Estimated by a model fitted to DFT

the HfMo$_2$ (100) (Fd$\bar{3}$m)/Cu$_3$Au (110) (Pm$\bar{3}$m) interface was studied in ML-r2SCAN+rVV10, where its ideal work of separation equals 3.83 J m⁻².

Within ML-r2SCAN+rVV10, the GdSb (100) (Fm$\bar{3}$m)/RbN$_3$ (112) (I4/mcm) interface (remark: this method failed a lab check: work of separation) is found to have an ideal work of separation of 0.79 J m⁻².

Within ML-r2SCAN+rVV10, the NbRu (101) (P4/mmm)/Ge$_2$ON$_2$ (110) (Cmc2$_1$) interface (remark: this method failed a lab check: work of separation) is found to have an ideal work of separation of 3.09 J m⁻².

the VB (010) (Cmcm)/TiTc (111) (Pm$\bar{3}$m) interface was studied in ML-r2SCAN+rVV10, where its ideal work of separation equals 5.45 J m⁻².

the CaSnO$_3$ (001)–Ba (110) interface was studied in ML-r2SCAN+rVV10 (remark: this method failed a lab check: a work of adhesion's change between two substrates), where its ideal work of separation equals 2.49 J m⁻².

P42/mnm Bi2MgO6(101) on P42/nmc ZrO2(100) was studied in ML-r2SCAN+rVV10, where its ideal work of separation equals 2 J m⁻².

Within ML-r2SCAN+rVV10, P42/mnm Ti2N(110) on Cmcm TiSi2(010) is found to have an ideal work of separation of 4.09 J m⁻².

the HoTl (110) (Pm$\bar{3}$m)/SrPd$_2$ (100) (Fd$\bar{3}$m) interface was studied in ML-r2SCAN+rVV10, where its ideal work of separation equals 2.49 J m⁻².